compound, symmetry, case, functional, remark, result
YFe3Se4, P-1, (101) facet, ML-r2SCAN+rVV10, -, specific surface energy 0.51 J/m^2
Pb3Ca on amorphous HfO2, -, -, ML-r2SCAN, a learned potential made the glass, work of separation W_sep without relaxation 1.59 J/m^2